A fitted model's guesses for known or invented materials (not simulated directly):

With ML-r2SCAN meta-GGA, we obtain for rhombohedral Tb₂CeAl₃ (R3̄m, rhombohedral) an ε2^inter(2 eV) of 23.5. With ML-r2SCAN meta-GGA, we obtain for orthorhombic Al₈Fe₉W₃Au₂ (Amm2, orthorhombic) an ε2^inter(2 eV) of 23.1.